These calculated values have been blurred a little, so none is exact

The Ca_Ga–Cl_O complex in beta-gallium sesquioxide was studied in approximate HSE06, where its (0/+) thermodynamic transition level above the valence band edge equals 0.19 eV. The Mg_C–Sn_C complex in diamond (carbon) was studied in approximate HSE06, where its (-/0) thermodynamic transition level above the valence band edge equals 4.49 eV. Within approximate HSE06, the Zn_Ga–Be_i complex in GaN (gallium mononitride) is found to have a complex binding energy (energy released on pairing) for Fermi energy at mid-gap of 1.9 eV. The W_In–V_Zn complex in InGaZnO4 (indium gallium zinc oxide) (P2/m) (atomically ordered alloy) was studied in approximate HSE06, where its (0/+) thermodynamic transition level below the conduction band edge equals 0.09 eV. Within approximate HSE06, N vacancy in wurtzite AlN (P63mc) is found to have a (-/0) thermodynamic transition level above the valence band edge of 5.02 eV. Within approximate HSE06, the Ga_Si–Cr_i complex in Si (elemental silicon) is found to have a complex binding energy (energy released on pairing) for neutral pair from neutral constituents of 2.08 eV. Within approximate HSE06, the Al_Hf–Ba_Hf complex in monoclinic hafnium(IV) oxide is found to have a complex binding energy (energy released on pairing) for Fermi energy at mid-gap of 0.65 eV. As migration by the interstitial mechanism in Cu2O (Pn-3m) (cuprite, charge +1) was studied in approximate r2SCAN (remark: The lowest form's or the saddle's largest moves, in the smaller cell and then in HSE06, add up to over 0.8 Å, so HSE06's value is less sure), where its 3D migration barrier equals 0.51 eV.